Estimated by a model fitted to DFT

With estimated r2SCAN+rVV10, we obtain for BaSrTi2O6(100) [perovskite (110)] covered by Cu3NbSe4(110) an interfacial work of separation of 0.94 J/m2.
With estimated r2SCAN+rVV10, we obtain for NaI(110) covered by Li3Sb(100) an interfacial work of separation of 0.41 J/m2.
Calculations on Pm-3m NdHg(100) on I41/amd YSi2(101) with estimated r2SCAN+rVV10 yield an interfacial work of separation of 2.55 J/m2.
With estimated r2SCAN+rVV10, we obtain for Im-3m Na(111) on P213 RhSi(111) an interfacial work of separation of 1.71 J/m2.
Calculations on Rh(110) covered by VRh3(110) with estimated r2SCAN+rVV10 yield an interfacial work of separation of 6.48 J/m2.
Calculations on RuAl(110) on Mo-ended SrMoO3(001) (cubic perovskite structure) with estimated r2SCAN+rVV10 (remark: this method has passed no lab check, and failed one on pairs that react) yield an interfacial work of separation of 2.57 J/m2.
With estimated r2SCAN+rVV10, we obtain for rock salt-structured LiF(001) covered by Hf(0001) (remark: this method failed a lab check: a work of adhesion's change between two substrates) an interfacial work of separation of 0.54 J/m2.
Calculations on Pt2Ge3(100) covered by BaAg2(011) with estimated r2SCAN+rVV10 yield an interfacial work of separation of 1.72 J/m2.
Calculations on YB4(100) covered by TaSe3(10-1) with estimated r2SCAN+rVV10 yield an interfacial work of separation of 1.25 J/m2.
Calculations on Im-3m Ta(110) on Fm-3m Be2C(111) with estimated r2SCAN+rVV10 (remark: this method failed a lab check: work of separation) yield an interfacial work of separation of 3.12 J/m2.
Calculations on ZnAl2Te4(100) covered by Cu2CdSiTe4(001) with estimated r2SCAN+rVV10 yield an interfacial work of separation of 0.31 J/m2.
Calculations on KF(100) covered by Co2AlSi2(0001) with estimated r2SCAN+rVV10 (remark: this method failed a lab check: work of separation) yield an interfacial work of separation of 0.41 J/m2.
Calculations on Pm-3m HoHg(100) on P-62m TaN(10-10) with estimated r2SCAN+rVV10 yield an interfacial work of separation of 3.97 J/m2.
Calculations on SrMg2N2(10-11) covered by Nb(100) with estimated r2SCAN+rVV10 (remark: this method failed a lab check: work of separation) yield an interfacial work of separation of 1.71 J/m2.
Calculations on Ir(110) covered by LaMg(110) with estimated r2SCAN+rVV10 yield an interfacial work of separation of 4.64 J/m2.
With estimated r2SCAN+rVV10, we obtain for Ge(100) covered by LuS(100) (remark: this method failed a lab check: work of separation) an interfacial work of separation of 1.46 J/m2.
With estimated r2SCAN+rVV10, we obtain for GaPO4(10-12) covered by hexagonal Co(10-11) (remark: this method failed a lab check: work of separation) an interfacial work of separation of 1.62 J/m2.
Calculations on AlInP2(112) [zincblende (110)] covered by As(0001) with estimated r2SCAN+rVV10 (remark: this method failed a lab check: work of separation) yield an interfacial work of separation of 0.44 J/m2.
Calculations on R-3 MgPSe3(0001) on I41/a SrWO4(101) with estimated r2SCAN+rVV10 yield an interfacial work of separation of 0.28 J/m2.
Calculations on CuGaTe2(110) covered by Sr(10-10) with estimated r2SCAN+rVV10 (remark: this method failed a lab check: work of separation) yield an interfacial work of separation of 1.46 J/m2.
Calculations on I4/mmm Pt2Si(112) on P-3m1 Li2CeP2(0001) with estimated r2SCAN+rVV10 (remark: this method failed a lab check: work of separation) yield an interfacial work of separation of 1.42 J/m2.
Calculations on PtSb(10-11) covered by RuAl(100) with estimated r2SCAN+rVV10 yield an interfacial work of separation of 4.2 J/m2.
With estimated r2SCAN+rVV10, we obtain for Bi2Te2Se(0001) covered by Ti5Si3(0001) (remark: this method failed a lab check: work of separation) an interfacial work of separation of 1.94 J/m2.
Calculations on Bi2MgO6(101) covered by Au(100) with estimated r2SCAN+rVV10 (remark: this method failed a lab check: work of separation) yield an interfacial work of separation of 1.51 J/m2.
Calculations on Pm-3m LaSn3(111) on R-3m Ba2NF(01-12) with estimated r2SCAN+rVV10 (remark: this method failed a lab check: work of separation) yield an interfacial work of separation of 0.51 J/m2.
Calculations on P6/mmm YGa2(10-11) on P63/mmc Ru(0001) with estimated r2SCAN+rVV10 yield an interfacial work of separation of 3.37 J/m2.
With estimated r2SCAN+rVV10, we obtain for Pd(001) on HfSi2(101) (C49 structure) (remark: this method has passed no lab check, and failed one on pairs that react) an interfacial work of separation of 4.41 J/m2.
With estimated r2SCAN+rVV10, we obtain for Ti5Si3(10-10) covered by LuRh2(110) an interfacial work of separation of 5.47 J/m2.
Calculations on Nb(110) covered by Nb3Se4(10-10) with estimated r2SCAN+rVV10 yield an interfacial work of separation of 2.04 J/m2.
Calculations on Fd-3m HfMo2(110) on R-3c LaCuO3(10-14) with estimated r2SCAN+rVV10 yield an interfacial work of separation of 5.92 J/m2.
With estimated r2SCAN+rVV10, we obtain for P-3m1 PtSe2(0001) on I4/mcm RbN3(100) (remark: this method failed a lab check: work of separation) an interfacial work of separation of 0.26 J/m2.
Calculations on AlTi4N3(0001) covered by HfTe5(021) with estimated r2SCAN+rVV10 yield an interfacial work of separation of 2.44 J/m2.